# A fitted model's guesses (not simulated directly)

film of CoGa on SiGe(001); ML-r2SCAN; interface energy 0.6 J/m²
film of TaC on BAs(110); ML-r2SCAN; interface energy 1.6 J/m²
film of Fe3Ge on AlGaAs2(110); ML-r2SCAN; interface energy 2.2 J/m²
film of RuB2 on AlGaN2(0001); ML-r2SCAN; interface energy 1.9 J/m²
HfSi on InGaAs2(001); ML-r2SCAN; interface energy 0.7 J/m²
film of RuSb on Cd2SeTe(001); ML-r2SCAN; interface energy 0.7 J/m²
TaC on CdTe(001); ML-r2SCAN; interface energy 1.3 J/m²
Ti2AlC on InGaP2(110); ML-r2SCAN; interface energy -0.4 J/m²
film of MnSi on β-Ga2O3(010); ML-r2SCAN; interface energy 2.4 J/m²
film of Ta3Sn on Si(001), with segregated Y; ML-r2SCAN; interface energy 0.4 J/m²
Mo3Ga on Si(110); ML-r2SCAN; interface energy 1.0 J/m²
film of NbH2 on Si(001), with segregated Al; ML-r2SCAN; interface energy 1.0 J/m²
film of AuGa2 on AlP(001); ML-r2SCAN; interface energy 0.8 J/m²
film of V3Rh on SiGe(110); ML-r2SCAN; interface energy 0.5 J/m²
film of LaTe on β-Ga2O3(100); ML-r2SCAN; interface energy -2.5 J/m²
HfNi2Si2 on CdZnTe2(110); ML-r2SCAN; interface energy 1.2 J/m²
film of MgGa2 on AlP(110); ML-r2SCAN; interface energy 0.7 J/m²
film of Rh3Se8 on CdSe(0001); ML-r2SCAN; interface energy 0.7 J/m²
film of PdCoO2 on GaN(10-10); ML-r2SCAN; interface energy -0.5 J/m²
ScZn on AlGaN2(0001); ML-r2SCAN; interface energy -0.6 J/m²
film of ScCo on Si(110); ML-r2SCAN; interface energy -0.2 J/m²
Nb3Sb on In2AsP(110); ML-r2SCAN; interface energy 0.6 J/m²
film of TiAl3 on N-terminated diamond(001); ML-r2SCAN; interface energy 1.8 J/m²
film of Rh on ZnS(001); ML-r2SCAN; interface energy 1.3 J/m²
film of PtGe on GaAs(110); ML-r2SCAN; interface energy 0.8 J/m²
film of Pt5Ga3 on AlP(110); ML-r2SCAN; interface energy 0.3 J/m²
film of TiRu on diamond(110); ML-r2SCAN; interface energy 3.7 J/m²
HfGe2 on BAs(001); ML-r2SCAN; interface energy 0.6 J/m²
NiAl on Si(110), with segregated Y; ML-r2SCAN; interface energy 0.6 J/m²
film of Ti2Ga on 3C-SiC(110); ML-r2SCAN; interface energy 1.4 J/m²
LuB2 on ZnTe(001); ML-r2SCAN; interface energy 0.8 J/m²
film of Nb3Sb on β-Ga2O3(-201); ML-r2SCAN; interface energy -0.9 J/m²